According to ML-r2SCAN, EuMoO4Cl in P-1 has a Debye temperature of the mean phonon frequency of 620 K.
According to ML-r2SCAN, Mg5Fe3O13 in P63/m (at 300 K) has a median free path (heat carriers) of 33 nm.
According to ML-r2SCAN, Co5S6Ni2 in C2/m has a resistivity times mean free path along worst axis of 61 ×10⁻¹⁶ Ω m².
At the ML-r²SCAN+rVV10 level, Sr4Y2SnBiP2 in Cc shows an elastic constant (C11) of 82 GPa.
According to ML-r2SCAN, Sc3Co7Pt2 in R-3m has a mean sound speed of 2.7 km/s.
According to ML-r2SCAN, CaYB12 in P4/mmm has an interband ε2 (3 eV) of 6.0.
At the ML-r2SCAN level, Ag4Ti in I4/mmm shows a rms Fermi velocity of 6.2 ×10⁵ m/s.
According to ML-r²SCAN shifted to the HSE06 gap, Li2Nb3O6H in P-6m2 has a refractive index at long wavelengths of 2.6.